formula	space group	theory	longitudinal wave speed c_L [km s⁻¹]
triclinic BiAl2YSr2F17	#2	ML-r2SCAN	4.37
MgCdSn2P4	I-4	ML-r2SCAN	5.06